Estimates, from a fitted model

# ML-estimated band gap E_g [eV]; ML-estimated bulk modulus [GPa]
monoclinic BaAgP2S6 (#14), 2.97 27.9
KSmCdSe3, 2.43 28.6
orthorhombic SrSi0.6Ge0.4O3 (#19), 5.63 88
TmP2BiO8, 4.38 92
CsAgZrTe3, 0.53 25.1
Li2O6PtS, 2.87 67
Ga5C3N, 1.57 143
NCs3Ga4, 0.97 23.6
Cd2CaSe3, 2.34 49.0
K9ZrBi13S26, 1.39 30.4
Sr3In2P4, 1.36 51
Al0.15In0.85N, 1.46 140
rhombohedral Sm2ZnS4 (#166), 2.69 66
C9.9Ge1.1H7, 2.91 8.6
Li2SeS3, 2.21 28.6
Bi2Te0.35Se2.65, 0.31 42.0